ML-r2SCAN gives V6Ni16Ga7 in Fm-3m a compressional wave velocity of 5.97 km/s.
ML-r2SCAN gives La2InNi4Sn3 in P-4m2 an Im ε<sub>inter</sub> at ħω = 0.75 eV of 33.2.
ML-r2SCAN gives Nb<sub>2</sub>Cr<sub>7</sub> in #1 an opaque-surface solar absorptance α<sub>sol</sub> of 41.4 %.
ML-r2SCAN predicts that Ru<sub>22</sub>Cr<sub>7</sub>Ta<sub>3</sub> in #140 has an Im ε<sub>inter</sub> at ħω = 1.25 eV of 57.4.
ML-r2SCAN gives Sr2Zn4In2Ag3SnRu in P1 a reflectance at a wavelength of 450 nm of 56.0 %.
ML-r2SCAN gives Mg7Zn in I4/mmm a smallest intraband plasma frequency of 7.41 eV.
ML-r2SCAN gives SrY8Te3Au4 in I4mm a resistivity–mean free path product along the best axis of 24.1 ×10⁻¹⁶ Ω m².
ML-r2SCAN gives Pt<sub>3</sub>Ta<sub>2</sub>S<sub>8</sub> in #55 an effective hole mass along the crystallographic c axis of 1.25 m0.
ML-r2SCAN+rVV10 gives CeBaK<sub>2</sub>Se<sub>4</sub> in #12 an estimated E<sub>g</sub> (with SOC) of 0.92 eV.
ML-r2SCAN gives Ga<sub>6</sub>Al<sub>2</sub>ZrCa<sub>9</sub> in #83 a product of resistivity and electron mean free path along the least favourable axis of 33.7 ×10⁻¹⁶ Ω m².
ML-r2SCAN gives MgRh2Au2 in P4/mbm a width of the hyperbolic frequency range of 0.000 eV.
ML-HSE06 + spin-orbit coupling predicts that the junction between Ge<sub>0.875</sub>Sn<sub>0.125</sub> and GaAs grown on Zn<sub>0.3125</sub>Mg<sub>0.6875</sub>S(001) has an estimated energy gap of Ge<sub>0.875</sub>Sn<sub>0.125</sub> of 0.285 eV.